{"formula": "tetragonal ZnSiAs2 (zinc silicon arsenide)", "sg": "I-42d", "case": "point defect Rh_Si", "xc": "ML-r2SCAN with HSE06 band edges", "remark": "further charges may be stable", "transition level above valence band (0/-1) [eV]": 0.86}
{"formula": "cubic BiRhS", "sg": "P2_13", "case": "point defect N_S", "xc": "ML-DFT-HSE06", "remark": "further charges may be stable", "transition level above valence band (0/-1) [eV]": 0.51}
{"formula": "Sn3TiO8", "sg": "Immm", "case": "Dy incorporated on the Sn sublattice", "xc": "ML-DFT-HSE06", "remark": "further charges may be stable; 4f levels left out", "transition level above valence band (0/-1) [eV]": 0.37}
{"formula": "monoclinic Ba(BF4)2 (barium tetrafluoroborate)", "sg": "C2/m", "case": "point defect Na_Ba", "xc": "ML-r2SCAN with HSE06 band edges", "remark": "further charges may be stable", "transition level above valence band (0/-1) [eV]": 2.84}